Estimates for ideal, clean interfaces

crystal	functional	remark	work of separation [J/m²]
trigonal Sm2O2S (01-11) covered by tetragonal FePt (101)	surrogate r2SCAN+rVV10	this method failed a lab check: work of separation	1.47
Fm-3m YH2(111) on P42/mnm Ti2N(210)	surrogate r2SCAN+rVV10	-	1.83
cubic CaO (100) covered by cubic RuSi (100)	surrogate r2SCAN+rVV10	-	1.47
orthorhombic MgSiN2 (100) covered by orthorhombic Nb2B3 (010)	surrogate r2SCAN+rVV10	this method failed a lab check: work of separation	2.55
cubic NaF (100) covered by rhombohedral B (01-12)	surrogate r2SCAN+rVV10	-	0.53
cubic PtAl (100) covered by tetragonal Nb5Ge3 (110)	surrogate r2SCAN+rVV10	-	3.3
orthorhombic Y4C5 (010) covered by trigonal Co2AlSi2 (11-20)	surrogate r2SCAN+rVV10	-	2.65
monoclinic CuAl (10-1) covered by fcc Au (110)	surrogate r2SCAN+rVV10	-	3.09